Within ML-r²SCAN+rVV10, titanium nitride (001) in contact with strontium orthotitanate (001) (remark: this method failed a lab check) is found to have an ideal work of separation of 0.90 J m⁻².
Within ML-r2SCAN meta-GGA, a (11-20)-oriented hexagonal TlAg2Au3 surface in P6/mmm, hexagonal is found to have an E_vac − EF of 4.36 eV.